Surrogate-model predictions

ML-predicted HSE predicts that a complex of a Ga substitutional on Al and a N interstitial defect in theta-aluminium oxide (remark: shallow levels aren't counted) has a (2+/1+) thermodynamic transition level above the valence band edge of 0.86 eV.